Estimates, from a fitted model

Columns: ML-estimated energy gap [electron volts]; ML-estimated Debye temperature [kelvins]
LiHf2InO6 4.84, 439
MnO₁.₃Te₀.₇ 1.84, 281
Ba2P2Se5 2.02, 182
AgGaS₁.₃O₀.₇ 2.51, 252
Zn₀.₉₃Mg₀.₀₇Se (space group P6₃mc) 2.79, 270
Na₃RbSiO₄ (space group P-1) 5.17, 405
strontium nitride 0.99, 292
magnesium germanium phosphide 2.08, 400
GeBr₃.₂Cl₀.₈ 4.22, 117
ZnInRbSe₃ 2.37, 175
Cs₁.₂₅K₀.₇₅Te 3.11, 108
Na3Cu(LaO2)5 2.64, 376
H₀.₂Zn₀.₈Ge₁.₂₂Ga₀.₇₈N₃ 3.15, 578
BaScAgS3 (space group Cmcm) 2.23, 278
BiIn3S12Sr6 2.35, 249
Ni₃P₂Pb₃WO₁₄ 3.20, 333